Task: estimate the ML-r2SCAN and r2SCAN+rVV10 result for ordered Sr₀.₅Ca₀.₅O (R3̄m).
Answer: optical permittivity ε_opt 3.5

Task: estimate the ML-r2SCAN meta-GGA result for Al₆Co₅Mn (Cmmm).
Answer: plasma energy 3.5 eV